Estimates for ideal, clean interfaces

Calculations on hexagonal Zr₃Al₃C₅ (0001)/trigonal PbSb₂O₆ (112̄0) with ML-estimated r2SCAN+rVV10 (remark: this method failed a lab check: work of separation) yield a W_sep of 3 J m⁻².